At ambient conditions the ML-estimated thermal conductivity of CsSb2 is 0.91 W/(m K).
At ambient conditions the ML-estimated κ_L of BaMg2As2 is 4.75 W m⁻¹ K⁻¹.
At ambient conditions the ML-estimated band gap of P<sub>1.6</sub>As<sub>0.4</sub>S<sub>3</sub> is 2.97 electron volts.
At ambient conditions the ML-estimated band gap of Cu2ZnSn0.05Ge0.95S4 is 1.94 electron volts.